Surrogate-model predictions

Compound & Theory & Remark & W$_{sep}$ [J m⁻²] \\
\hline
hexagonal Ru(10$\bar{1}$0)/body-centered tetragonal In(101) junction & estimated r2SCAN+rVV10 & - & 3.14 \\
rhombohedral Pt$_3$Te$_4$(0001)/cubic Laves phase HfMo$_2$(111) junction & estimated r2SCAN+rVV10 & - & 2.52 \\
trigonal La$_2$O$_3$(0001)/rhombohedral CdCl$_2$(0001) junction & estimated r2SCAN+rVV10 & - & 0.37 \\
P63/m Ti3Se4(11-20) on I4/mmm Pt2Si(100) & estimated r2SCAN+rVV10 & - & 0.98 \\
cubic AlP(110)/rhombohedral NaYS$_2$(10$\bar{1}$1) junction & estimated r2SCAN+rVV10 & - & 0.78 \\
tetragonal Fe$_2$B(001)/tetragonal ZrSiSe(001) junction & estimated r2SCAN+rVV10 & - & 1.57 \\
hexagonal Ru(10$\bar{1}$1)/hexagonal TaB$_2$(10$\bar{1}$2) junction & estimated r2SCAN+rVV10 & - & 4.72 \\
TiSi$_2$(001) [Cmcm]/cubic LaSn$_3$(100) junction & estimated r2SCAN+rVV10 & - & 1.61 \\
tetragonal FePt(001)/rhombohedral NiS(02$\bar{2}$1) junction & estimated r2SCAN+rVV10 & - & 3.4 \\
B2 HoRh(111)/palmierite-type Ba$_3$P$_2$O$_8$(0001) junction & estimated r2SCAN+rVV10 & this method failed a lab check: work of separation & 0.89 \\
fcc Cu(111)/cubic InP(110) junction & estimated r2SCAN+rVV10 & this method failed a lab check: work of separation & 1.69 \\
NiAl(110) on a CaWO$_4$(001) substrate & estimated r2SCAN+rVV10 & this method failed a lab check: a work of adhesion's change between two substrates & 0.48 \\
hexagonal Mo$_2$GaC(0001)/orthorhombic CaSO$_4$(001) junction & estimated r2SCAN+rVV10 & this method failed a lab check: work of separation & 0.81 \\
cubic CdS(111)A/rhombohedral KHoS$_2$(0001) junction & estimated r2SCAN+rVV10 & - & 0.42 \\
cubic ThN(111)/α-CdP$_2$(100) junction & estimated r2SCAN+rVV10 & this method failed a lab check: work of separation & 1.83 \\
trigonal CaI$_2$(0001)/tetragonal CuGaS$_2$(110) junction & estimated r2SCAN+rVV10 & - & 0.19 \\